# Estimates from a network trained on simulations for real and hypothetical materials (not first-principles results)

Y2Zn3Sn8Ge3 (No. 1)
functional: ML-r²SCAN
−ε1/ε2 at 633 nm: 0.3

La2IrPdZn (No. 129)
functional: ML-r²SCAN
−ε1/ε2 at 633 nm: 0.1

BaPd6In12 (No. 166)
functional: ML-r²SCAN
−ε1/ε2 at 633 nm: 0.6

Na3VGa4Ru5 (No. 65)
functional: ML-r²SCAN
−ε1/ε2 at 633 nm: 0.1

Mg3InGa4 (No. 51)
functional: ML-r²SCAN
−ε1/ε2 at 633 nm: 1.9

YCu2Zn (P63/mmc)
functional: ML-r²SCAN
−ε1/ε2 at 633 nm: 0.8

Ti6AlP2 (No. 189)
functional: ML-r²SCAN
−ε1/ε2 at 633 nm: 0.3

Sc3N2Se (No. 194)
functional: ML-r²SCAN
−ε1/ε2 at 633 nm: 0.0

La12Ni6Bi (No. 204)
functional: ML-r²SCAN
−ε1/ε2 at 633 nm: 0.2

Mg3Zn2Ga3Cu (I41md)
functional: ML-r²SCAN
−ε1/ε2 at 633 nm: 0.6

Hf4Zr3Ti2NbGa (No. 1)
functional: ML-r²SCAN
−ε1/ε2 at 633 nm: 0.2

Mg4AuSn (No. 12)
functional: ML-r²SCAN
−ε1/ε2 at 633 nm: 0.5

ScRh2GaGe (No. 129)
functional: ML-r²SCAN
−ε1/ε2 at 633 nm: 0.1

ordered Ba0.75Ca0.25Ga2 (No. 156)
functional: ML-r²SCAN
−ε1/ε2 at 633 nm: 0.2

NaYTa5C10 (No. 12)
functional: ML-r²SCAN
−ε1/ε2 at 633 nm: 0.0

Sr2MgZn3Ga4 (No. 115)
functional: ML-r²SCAN
−ε1/ε2 at 633 nm: 0.3

SrDyGaGe2 (No. 119)
functional: ML-r²SCAN
−ε1/ε2 at 633 nm: 0.0

CuNiTe2 (No. 31)
functional: ML-r²SCAN
−ε1/ε2 at 633 nm: 0.7

Ti3Ga5 (No. 123)
functional: ML-r²SCAN
−ε1/ε2 at 633 nm: 0.0

PtCu2In (Fm-3m)
functional: ML-r²SCAN
−ε1/ε2 at 633 nm: 1.4

HfNi5Ga2 (No. 72)
functional: ML-r²SCAN
−ε1/ε2 at 633 nm: 0.3

MgRhAgGa (No. 216)
functional: ML-r²SCAN
−ε1/ε2 at 633 nm: 0.8

Ca2Ni2Zn (P4/mbm)
functional: ML-r²SCAN
−ε1/ε2 at 633 nm: 0.3

NdNi11Si (No. 12)
functional: ML-r²SCAN
−ε1/ε2 at 633 nm: 0.3